Formula  Symmetry  System  Functional  Remark  Result
Ag2 Ga4 Zn3  P-1, No. 2  -  ML-r²SCAN  -  predicted band gap 0.0 eV
Ti3Pt5 on GaP(110)  -  -  ML-r²SCAN  -  interface energy 0.9 J/m²
C13H8AgF3N4O3S2  P-1, No. 2  -  ML-HSE  -  predicted band gap 3.3 eV
Ca6Ga2O  C2/m  (201) surface  an ML model of the study of adsorption in HSE06+D4 (starting from r2SCAN's structures)  -  adsorption energy of F by HSE06+D4 -3.1 eV
Ca1 Cl6 Nb1  P-31c, No. 163  (0001) facet  ML-r2SCAN+rVV10  -  ionization potential 5.7 eV
LaPd5 deposited on β-Ga2O3 (-201)  -  -  ML-r2SCAN with HSE06 band edges  this method failed a lab check  electron barrier 0.3 eV
Fe2 O4 Sr1  Pnma, No. 62  -  ML-r2SCAN+U  without LO-TO splitting  highest zone-center phonon 633 cm-1
Ga1 Hf6 In2 Zr3  P3, No. 143  -  ML-r2SCAN+rVV10  -  formation energy -0.2 eV/atom
Ti3Ta2CN4  R-3m  -  ML-r²SCAN  -  formation energy -1.5 eV/atom
Ba2 Bi3 Ga1 Ge2 Sr1  P-42m, No. 111  -  ML-r2SCAN+rVV10  -  predicted band gap 0.0 eV
Al2 C2 Nd1  P-3m1, No. 164  (20-21) facet  ML-GGA-PBEsol  -  work function 3.0 eV
B2 Ni5 Sn1 Zn2  P4/mbm, No. 127  (201) facet  an ML model of the study of adsorption in HSE06 (starting from r2SCAN's structures)  -  adsorption energy of O by HSE06 -0.2 eV
BaMg2N2  P-3m1  (10-11) surface, from the bulk band edges  ML-HSE  -  ionization potential 2.8 eV
Ca15Y2Bi11O5  I4/mcm  -  ML-r2SCAN+rVV10  -  predicted band gap 0.0 eV
amorphous Mg62Ni21Zn17 oxide  -  -  ML-r2SCAN+rVV10  a learned potential made the glass  Young's modulus 115 GPa
Hf2Si on GaN(000-1)  -  -  ML-r²SCAN  -  interface energy -1.2 J/m²